Approximate values from a learned model for possibly hypothetical materials (not first-principles results).

According to ML-DFT-r2SCAN, ZrRh2Sn2 [I4/mmm, tetragonal] has an ωp,min of 3.4 eV.
According to ML-DFT-r2SCAN, ZnGa2 [Imma, orthorhombic] has an ωp,min of 8.1 eV.
At the ML-DFT-r2SCAN level, Ba4GaSb [Pnma] shows an ωp,min of 0.4 eV.
At the ML-DFT-r2SCAN level, Zn4Ga4Mo3Ir [Pnma, orthorhombic] shows an ωp,min of 1.9 eV.
At the ML-DFT-r2SCAN level, Ti2HfPt9 [R-3m, rhombohedral] shows an ωp,min of 1.7 eV.
At the ML-DFT-r2SCAN level, Mg9CoPd2Au6 [P-31m] shows an ωp,min of 5.5 eV.
At the ML-DFT-r2SCAN level, Zr7Mn14Al22Zn14Ni7Au [Pmc21, orthorhombic] shows an ωp,min of 1.4 eV.
At the ML-DFT-r2SCAN level, Re3TcC2 [P63/mmc, hexagonal] shows an ωp,min of 4.3 eV.
According to ML-DFT-r2SCAN, Ti3Al6Cu4B2 [P42/m] has an ωp,min of 2.3 eV.
According to ML-DFT-r2SCAN, FeNb4C2Se4 [P2/m, monoclinic] has an ωp,min of 1.1 eV.
According to ML-DFT-r2SCAN, Ca2Co4Sn3P [P4mm, tetragonal] has an ωp,min of 2.6 eV.
According to ML-DFT-r2SCAN, ErMgSn [I4/mmm] has an ωp,min of 2.2 eV.